Cl4Hg6I2O6Sr3 (space group P-1, triclinic)
functional: ML-r²SCAN
CBM effective mass: 0.44 m0

Ga2O7Rb2Sb2 (space group P-3m1, trigonal)
functional: ML-r²SCAN
CBM effective mass: 0.82 m0

GaTiSbO6 (space group C2/c)
functional: ML-r²SCAN+rVV10
CBM effective mass: 1.01 m0

C10H16ClCuN4S2 (space group C2/c, monoclinic)
functional: ML-r²SCAN+rVV10
CBM effective mass: 5.0 m0

GaIn31NbP33 (space group P-43m, cubic)
functional: ML-r²SCAN
CBM effective mass: 0.113 m0

BiMo2O10 (space group P21/m, monoclinic)
functional: ML-r²SCAN+rVV10
CBM effective mass: 12.8 m0

F6Mn2Ta (space group P42/mnm, tetragonal)
functional: ML-r²SCAN+U
CBM effective mass: 1.15 m0

BaHf6N9Rb (space group P312, trigonal)
functional: ML-r²SCAN
CBM effective mass: 0.67 m0

Cl6CsHgTl (space group P312, trigonal)
functional: ML-r²SCAN+rVV10
CBM effective mass: 1.04 m0

Ba2SnO4 (space group I4/mmm)
functional: ML-r²SCAN, without spin-orbit coupling, over all directions
CBM effective mass: 0.41 m0

BiCsSbSn2Tl (space group P1, triclinic)
functional: ML-r²SCAN+rVV10
CBM effective mass: 0.37 m0

As2CaCdK2 (space group P-4m2, tetragonal)
functional: ML-r²SCAN+rVV10
CBM effective mass: 0.162 m0